According to ML-r²SCAN, amorphous Ge40As38S10Se12 (remark: a learned potential made the glass) has a static dielectric constant of 19.
At the ML-r²SCAN+D3 level, amorphous As31Ge19S33Se17 (remark: a learned potential made the glass) shows a formation energy of -0.1 eV/atom.